Estimates, from a fitted model

# ML-estimated highest phonon frequency [cm^-1]; ML-estimated compression modulus [GPa]; ML-estimated volume per atom [Å³]
LaCrSn3S9 is 370, 52, 22.3
Rb0.4K0.6O2 [I4/mmm] is 1200, 22.0, 19.29
Ce2TiZnS6 is 370, 77, 21.0
F18Rb8Rh2Tc is 570, 30.7, 17.68
Hf0.02Zr0.98SiO4 is 1000, 231, 10.88
MnTlAs3O0.2S5.8 [P31c] is 460, 22.1, 24.0
MgBi2Se4 is 210, 44.6, 26.9
H4O5SSi4 is 2500, 14.5, 14.06